- amorphous Si-Ta-O-N (cation ratio Si:Ta = 85:15, N/(N+O) = 0.05): ML-DFT (r2SCAN) (remark: a learned potential made the glass) formation energy -2.79 eV/atom
- amorphous Bi33Te67: ML-r2SCAN+D3 (remark: a learned potential made the glass) formation energy -0.17 eV/atom
- amorphous Ga-Ta-O-N (cation ratio Ga:Ta = 76:24, N/(N+O) = 0.36): ML-DFT (r2SCAN) (remark: a learned potential made the glass) formation energy -1.81 eV/atom
- amorphous Si-Ta-Y-O-N (cation ratio Si:Ta:Y = 59:28:13, N/(N+O) = 0.4): ML-DFT (r2SCAN) (remark: a learned potential made the glass) formation energy -2.20 eV/atom
- amorphous Ga–Sb–Se–S (6 at.% Ga, 6 at.% Sb, 80 at.% Se and 8 at.% S): ML-r2SCAN+D3 (remark: a learned potential made the glass) formation energy -0.02 eV/atom
- amorphous Al57Te28Y15 oxynitride with 39% N: ML-DFT (r2SCAN) (remark: a learned potential made the glass) formation energy -2.05 eV/atom
- amorphous La₀.₆Ta₀.₂₉Si₀.₁₁Ox: ML-DFT (r2SCAN) (remark: a learned potential made the glass) formation energy -3.40 eV/atom
- amorphous Ge–As–Te (23 at.% Ge, 12 at.% As and 65 at.% Te): ML-r2SCAN+D3 (remark: a learned potential made the glass) formation energy 0.08 eV/atom
- amorphous Si–Sb–Se (6 at.% Si, 18 at.% Sb and 76 at.% Se): ML-r2SCAN+D3 (remark: a learned potential made the glass) formation energy -0.11 eV/atom
- amorphous As62Al32Y6 oxynitride with 7% N: ML-DFT (r2SCAN) (remark: a learned potential made the glass) formation energy -2.29 eV/atom
- amorphous Si₀.₆₅Al₀.₂₂Y₀.₁₃Ox: ML-DFT (r2SCAN) (remark: a learned potential made the glass) formation energy -3.06 eV/atom
- amorphous Ga–Ge–Te–Se (8 at.% Ga, 23 at.% Ge, 12 at.% Te and 57 at.% Se): ML-r2SCAN+D3 (remark: a learned potential made the glass) formation energy -0.21 eV/atom
- amorphous Ge–Sb–Se–S (30 at.% Ge, 3 at.% Sb, 59 at.% Se and 8 at.% S): ML-r2SCAN+D3 (remark: a learned potential made the glass) formation energy -0.18 eV/atom
- amorphous Ge–Sb–Se (21 at.% Ge, 33 at.% Sb and 46 at.% Se): ML-r2SCAN+D3 (remark: a learned potential made the glass) formation energy -0.09 eV/atom
- amorphous Si10S10Se80: ML-r2SCAN+D3 (remark: a learned potential made the glass) formation energy -0.06 eV/atom
- amorphous Ta-Si-La-O-N (cation ratio Ta:Si:La = 61:23:16, N/(N+O) = 0.4): ML-DFT (r2SCAN) (remark: a learned potential made the glass) formation energy -2.25 eV/atom